Q: What does ML-r2SCAN meta-GGA give for a neutral Nb vacancy in Nb3Au4Ga4 (space group Immm) (Nb-rich)?
A: The E$_f$ is 1.08 eV.

Task: estimate the ML-r2SCAN meta-GGA result for the (001) surface plane of barium orthothiosilicate (space group No. 62) (from the bulk band edges).
Answer: VBM depth below vacuum 4.67 eV

Q: What does ML-r2SCAN+U give for CuSnF$_6$ (space group No. 148) (at a temperature of 300 K)?
A: The isotopically pure κ$_{ph}$ is 4.5 W/m·K.

Task: estimate the ML-r2SCAN+rVV10 result for Pm-3m LaCd(100) covered by I4$_1$/amd TiO$_2$(101) (remark: this method failed a lab check).
Answer: work of interfacial separation 2.63 J/m^2

Task: estimate the ML-r2SCAN meta-GGA result for the (0001) surface plane of Au$_2$InGa$_2$ (space group No. 194).
Answer: adsorption energy E$_{ads}$ of O at the r2SCAN level 0.57 eV

Q: What does ML-HSE06 hybrid DFT give for the (01-12) surface of RbRhSeS (space group R-3m) (from the bulk band edges)?
A: The VBM depth below vacuum is 4.29 eV.

Q: What does ML-r2SCAN meta-GGA give for a dilute Pt solute in Mo (space group Im-3m)?
A: The solution energy relative to the elemental solute is 0.33 eV.

Task: estimate the ML-r2SCAN meta-GGA result for Sc$_3$SnSe (space group No. 63).
Answer: r2SCAN plasma frequency 2.43 eV

Q: What does ML-r2SCAN with HSE06's shift give for amorphous 52Y$_2$O$_3$·48Al$_2$O$_3$ (remark: a learned potential made the glass; this method failed a lab check)?
A: The estimated Tauc-plot optical bandgap is 5.62 eV.

Q: What does ML-HSE06 with spin–orbit coupling give for Si0.09375Ge0.90625/Si0.9375Ge0.0625 on Si0.875Ge0.125(001) (remark: this method failed a lab check)?
A: The valence band offset ΔE$_v$ (positive if lower in the second layer) is 0.86 eV.

Q: What does ML-r2SCAN, quasi-harmonic to first order give for CdTi$_2$O$_5$ (space group No. 63)?
A: The direction-averaged linear expansion coefficient α$_L$(300 K) computed with the r2SCAN functional is 5.1 ×10⁻⁶ K⁻¹.

Q: What does ML-r2SCAN meta-GGA give for LuCd$_2$HO$_4$ (space group No. 2)?
A: The electronic dielectric constant is 4.20.